a-Ti₀.₉Mg₀.₁O₁.₉–4H-SiC interface
functional: ML-r2SCAN with hybrid band edges
remark: a learned potential made the glass; this method failed a lab check
electron barrier height: -0.39 eV

Y4Sb2S3 (P-3m1)
functional: ML-r2SCAN+rVV10
ΔHf: -1.83 eV/atom

hexagonal ScZrVFe₃ (P6₃mc)
functional: ML-r²SCAN
room-temperature resistivity: 42.3 μΩ cm

Ru(0001) on BaF2(111) (fluorite structure)
functional: ML-r2SCAN+rVV10
remark: this method failed a lab check
interfacial cleavage energy: 0.61 J m⁻²

Ag2HgSnSe3S (Cm), Al on Sn's site
functional: ML-HSE06
remark: further charges may be stable
(-1/0) thermodynamic transition level above the valence band edge: 0.04 eV

I-42d AgAlS2(103) on I-4 ZnGa2S4(100)
functional: ML-r2SCAN+rVV10 with HSE06 band edges
valence-band edge of AgAlS₂ above that of ZnGa₂S₄: 0.38 eV

K3Ir3PbSe6S2 (R-3m)
functional: ML-GW (G0W0 from r2SCAN)
predicted bandgap energy: 1.57 eV

aluminum(111)/Sc-terminated scandium diboride (11−21) (aluminium diboride type) interface
functional: ML-r2SCAN+rVV10
remark: this method failed a lab check
interfacial cleavage energy: 2.01 J m⁻²

GeP (R-3m)
functional: ML-r2SCAN+rVV10
valence-band hole effective mass: 0.259 m₀

largely disordered HfIr on amorphous Al2O3 with 4.5 O/nm² between them
functional: ML-r²SCAN
remark: a learned potential made the glass
unrelaxed interfacial separation energy per unit area: 3.57 J m⁻²

Hg2Zn3S5 (Imm2)
functional: ML-r²SCAN
average linear thermal expansivity at T = 300 K: 6.4 ppm/K

monoclinic NaYMgMoO₆ (Pc)
functional: ML-r²SCAN
predicted bandgap energy: 2.88 eV